Surrogate-model predictions

formula & method & remark & work of separation [J/m²] \\
\hline
interface between K(110) and N-terminated TaN(11−21) (ε-TaN structure) & estimated r2SCAN+rVV10 & this method has passed no lab check, and failed one on pairs that react & 1.33 \\
P-3m1 MgAl2C2(0001) on P3121 GeO2(10-10) & estimated r2SCAN+rVV10 & - & 2.46 \\
bcc Mo(110)/cubic PtAl(111) & estimated r2SCAN+rVV10 & - & 4.11 \\
rhombohedral Pt2Te3(0001)/rhombohedral PrAlO3(0001) & estimated r2SCAN+rVV10 & this method failed a lab check: work of separation & 0.41 \\
α-V3S(100)/tetragonal Ta2Ni(110) & estimated r2SCAN+rVV10 & - & 4.56 \\
P6/mmm TaB2(0001) on Cmcm Pd3S(001) & estimated r2SCAN+rVV10 & - & 4.15 \\
tetragonal Hf2Si(001)/tetragonal Co2B(101) & estimated r2SCAN+rVV10 & - & 4.9 \\
D03 Fe3Si(110)/fcc Pb(110) & estimated r2SCAN+rVV10 & - & 1.88 \\